We used a machine-learned model to estimate what the named method would give for every value below; these are not calculations or measurements. Some random noise has been added.

Estimated relaxed work of adhesion for an interface holding an amount of F equivalent to 1/3 ML between TiAl(101) and rock salt-type CaO(001) (remark: not checked against measurements) (ML-estimated r2SCAN): 0.6 J/m2.
Evaluating the defect-pair binding energy (all species neutral, positive for attraction) for Ru at an interstitial site immediately neighbouring the W interstitial in quartz-type GeO2 with ML-estimated HSE06 gives 2.5 eV.
With exchange and correlation described by ML-estimated HSE06, the cluster binding energy (isolated neutral vacancy and dopants minus the neutral cluster) for the AlGa2V complex in germanium is 1.8 eV.
The entry for the Pt(111)/B-ended aluminium diboride-type TiB2(0001) junction incorporating an amount of B equivalent to 1/4 ML (remark: this method has passed no lab check, and failed one on pairs that react) records the ML-estimated r2SCAN+rVV10 relaxed separation energy per unit area as 3.70 J/m².
Within ML-estimated HSE06, the pairing energy (isolated neutral defects minus neutral pair, positive if bound) for the Mn_i defect next to O on the N sublattice in wurtzite GaN comes to 1.1 eV.
Here the film-substrate work of separation (including relaxation, with the impurity remaining on the surface where it is more stable) for the Ta(110)-on-C54-type TiSi2(010) interface carrying 7.9 atoms of B per square nanometre (remark: not checked against measurements) is given by ML-estimated r2SCAN as 4.15 J/m2.
We consider a cluster of one N and three Ga substituted next to a vacancy in silicon (remark: all defects neutral), for which the ML-estimated HSE06 total vacancy-dopant binding energy is 6.10 eV.
The ML-estimated r2SCAN+rVV10 functional places the work of separation (relaxed separated slabs minus the joined interface, per unit area, with the impurity on its preferred side) for B-ended NbB2(0001) (aluminium diboride structure) covered first with S at a coverage of 0.43 ML and then with Cd(0001) (remark: this method has passed no lab check, and failed one on pairs that react) at 1.0 J/m².
The interfacial work of separation that ML-estimated r2SCAN+rVV10 assigns to the Pb(001)/TiO2-ended SrTiO3(001) (cubic perovskite structure) interface after the addition of 7.4e14 S atoms per square centimetre (remark: this method failed a lab check: a work of adhesion's change between two substrates) is 0.6 J/m².
Property: segregation energy per atom (most stable interface position minus a position inside the semiconductor); system: a single Te atom replacing Si at the interface that Si(001) forms with LaZn4 (remark: an idealized interface); ML-estimated r2SCAN value: -3.3 eV.
Based on ML-estimated HSE06, the association energy (energy released on pairing, with all species neutral) for a single Mo interstitial trapped at a single vacancy in germanium is estimated at 3.17 eV.
